According to ML-GW (G0W0@r²SCAN), Sr2Y2MnPt2Se11 (C2/m) has an estimated band gap of 0.8 eV.
According to ML-r²SCAN+rVV10 with HSE06 band edges, a Nb (110) contact to ZrSe2 monolayer (remark: this method failed a lab check) has an electron barrier of 0.3 eV.
According to an ML model of a dielectric-dependent hybrid + SOC, the interface of Sr0.5Pb0.5TiO3 with Sr0.5Pb0.5Sn0.75Ge0.25O3, coherently strained to (001)-oriented SrTiO3 (remark: this method failed a lab check) has an electron barrier from the first layer into the second of -0.1 eV.
According to ML-r²SCAN, Ca2Ag3Zn2 (C2/m) has a plasma frequency of 5.1 eV.